ML-r2SCAN+rVV10 gives glassy Nb<sub>34</sub>Sr<sub>15</sub>Se<sub>51</sub> (at.%) (remark: a learned potential made the glass) a modulus of elasticity in tension of 46.5 GPa.